# Approximate values from a learned model for possibly hypothetical materials (not calculations)

Sc5Fe (C2/m)
functional: ML-r²SCAN
interband ε2 (1 eV): 29.6

Y2Ir2Sn (P4/mbm)
functional: ML-r2SCAN+rVV10
Poisson ratio: 0.349

RuCd6O8 (P-1)
functional: ML-r2SCAN with spin–orbit coupling
valence spin splitting coefficient α: 0.0000 eV Å

Pt5SnS2 (I4/mmm)
functional: ML-r2SCAN+rVV10
states at the Fermi level: 0.321 per eV per atom

Mg3TlGaO6 (R3m, No. 160), substitutional tin on the gallium site, in the growth limit that most favours this defect
functional: ML-r2SCAN with HSE06 band edges
remark: further charges may be stable
formation energy with Fermi level at valence band top (charge 0): 0.81 eV

Ni(001)/V-terminated VB2(0001)
functional: ML-r2SCAN+rVV10
spacing: 1.92 Å

Ca2HfGeO6 (R3, No. 146), neutral oxygen-site vacancy
functional: ML-r²SCAN
change of the net moment by a vacancy: 0.001 μB

Ca4Zn4Al (I4/mmm, No. 139)
functional: ML-r²SCAN
interband ε2 (2 eV): 11.8

Sr4AsP2 (I-42d, No. 122)
functional: ML-r2SCAN+rVV10
interband ε2 (0.5 eV): 22.9

Ca2SiO4 (C2)
functional: ML-r²SCAN
strongest infrared line: 937 cm-1

Ag2Au3Li7 (P2/m)
functional: ML-r²SCAN
absorption of a small sphere in water (700 to 1350 nm): 2.62 μm²/μm³

yellow TlI(111) on top of trigonal CaMg2As2(10-11)
functional: ML-r2SCAN+rVV10 with HSE06 band edges
conduction offset (film less substrate): -0.89 eV

MgAg3 (I4/mmm, No. 139)
functional: ML-r²SCAN
volume: 17.4 Å³ per atom

La6Si2Te3Se (C2/m, No. 12)
functional: ML-r2SCAN+rVV10
unscreened plasma energy of free electrons: 3.10 eV

InP0.4375Sb0.5625/In0.4375Al0.5625As heterostructure grown on In0.25Al0.75Sb(001)
functional: ML-HSE06 with spin–orbit coupling
predicted second layer's gap: 0.625 eV

Sr3Hf3Al4Sn5S23 (Imma, No. 74)
functional: ML-r2SCAN and r2SCAN+rVV10
electronic polarisability: 85 Å³ per formula unit

Ca24ZrMo7O48 (P1, No. 1)
functional: ML-r²SCAN
lead of parallel spins over the best other order: 0 meV per magnetic atom

CdZnSi2As4 (I-42m, No. 121)
functional: ML-r²SCAN
mean phonon frequency: 200 cm-1

FrZr2(AsO4)3 (R-3c, No. 167)
functional: ML-r²SCAN
cohesive energy: 5.35 eV/atom

MgGa4O7 (C2/c, No. 15), at T = 300 K
functional: ML-r²SCAN
median lifetime (heat carriers): 10.6 ps

Fe5P2H9SBr5 (P2_1/c, No. 14)
functional: ML-r2SCAN with spin–orbit coupling
r2SCAN gap with the coupling: 1.14 eV

Y5Mg3Nb2BC12 (R3m, No. 160)
functional: ML-r²SCAN
daylight through a 10 nm film: 41.8 %

MnW2O6 (C2/c, No. 15)
functional: ML-r2SCAN+U and HSE06
total infrared intensity: 10671 km/mol

Y3Rh2In (P4/mmm)
functional: ML-r²SCAN
elastic constant (C66): 34.1 GPa